Neural-network predictions for known or invented materials:

compound	theory	remark	estimated Eg including tail states [eV]
amorphous Si0.8Sc0.2O1.9	ML-DFT-HSE06	a learned potential made the glass	5.77
amorphous Si0.64Al0.24Y0.08Ta0.04O1.86	ML-DFT-HSE06	a learned potential made the glass	5.66